formula; theory; remark; low-frequency dielectric constant
amorphous Ge40Zn30Al17W13 oxide; ML-r²SCAN; a learned potential made the glass; 9